Estimates for ideal, clean interfaces

SiC(110) (F-43m) deposited on ZnF2(110) (P42/mnm) was studied in ML-predicted r2SCAN+rVV10, where its ideal work of separation equals 2.27 J/m². Within ML-predicted r2SCAN+rVV10, Cu(100) (Fm-3m) deposited on YGe3(010) (Cmcm) is found to have an ideal work of separation of 2.69 J/m².